ML-DFT-r2SCAN predicts that Ca₄Fe₂O₁₀Se(112̄0) surface (space group #160) (from the bulk band edges) has an ionization potential (IP) of 4.56 eV.